Estimated by a model fitted to DFT

estimated r²SCAN+rVV10 gives MnGa(001) on rhombohedral MoS$_{2}$(0001) (remark: this method failed a lab check: work of separation) a work of separation of 1.5 J/m².